compound; functional; valence-band offset (KLaS2 minus AgInSe2) [eV]
KLaS2 (0001)/AgInSe2 (110); ML-r²SCAN+rVV10 with HSE06 band edges; 0.81